Approximate values from a learned model for known or invented materials:

A C substitutional on B in rhombohedral Sr$_{7}$ZrB$_{6}$O$_{18}$ in R$\bar{3}$, no. 148 (at the allowed chemical potentials that minimize its formation energy) was studied in ML-r2SCAN with HSE06 band edges (remark: further charges may be stable), where its formation energy with the Fermi level at midgap equals 1.17 eV.